Estimated by a model fitted to DFT

ML-predicted r²SCAN+rVV10 gives the MgAl2O4 (001)/Cu (001) interface (remark: this method failed a lab check: a work of adhesion's change between two substrates) a work of separation of 0.78 J/m².